Estimated by a model fitted to DFT

ML-estimated HSE06 gives one Sc atom in place of a host In atom and Mn at a site normally held by In on neighbouring sites in zinc-blende InP a binding energy (positive if they attract) (Mn_In(+1) + Sc_In(0) → Mn_In–Sc_In(+1)) of 0.05 eV.
ML-HSE06 gives a nearest-neighbor pair of interstitial Ni and interstitial Fe in wurtzite AlN a complex binding energy, Fe_i(0) + Ni_i(0) → Fe_i–Ni_i(0) of 0.47 eV.
estimated HSE06 gives Mn at a Hf site next to a N atom occupying an O site in monoclinic HfO2 (remark: shallow levels aren't counted) a thermodynamic charge transition level (+3/+2) from the valence band of 1.26 eV.
ML-predicted HSE06 predicts that the nearest-neighbour configuration of one Pd atom in place of a host Si atom and substitutional Ag on the Si site in diamond cubic Si (space group Fd-3m) has a binding energy associated with Ag_Si(-1) + Pd_Si(0) → Ag_Si–Pd_Si(-1) of 1.75 eV.
estimated HSE06 predicts that the Mg_In-F_i pair in InGaZnO4 (space group P2/m) (an ordered alloy) has a binding energy of the pair in charge state +1 of 1.05 eV.
ML-r2SCAN predicts that the +3 state of the Nb interstitial in ZnSe (space group F-43m) (zinc-blende) has a diffusion barrier of 1.38 eV.
surrogate HSE06 predicts that Mg substituting for Ca next to a Co interstitial in CaF2 (space group Fm-3m) (remark: shallow levels aren't counted) has a thermodynamic 0/-1 level above the valence band of 8.24 eV.
surrogate HSE06 predicts that W in interstitial configuration [+2] in AlAs (zinc-blende) has a migration enthalpy of 1.55 eV.
ML-r2SCAN predicts that Ta(i), q = +1 in GaAs (space group F-43m) (zinc-blende) has a diffusion barrier of 1.5 eV.
ML-estimated HSE06 predicts that magnesium on the gallium site beside calcium at a gallium site in beta-Ga2O3 (remark: shallow levels aren't counted) has a thermodynamic charge transition level (+1/0) from the valence band of 0.62 eV.
ML-HSE06 predicts that a complex of substitutional Be on the In sublattice and an extra, interstitial Mn atom in bixbyite In2O3 (space group Ia-3) has a defect-pair binding energy for Be_In(-1) + Mn_i(+1) → Be_In–Mn_i(0) of 1.49 eV.
estimated HSE06 predicts that the H_i defect with Br substituting for Te as its nearest neighbour in zinc-blende CdTe has a neutral complex dissociation energy of 1.22 eV.